A fitted model's guesses for known or invented materials:

When Cs$_3$PS$_4$ (Pnma) is calculated with ML-HSE06, the electronic permittivity is 3.4.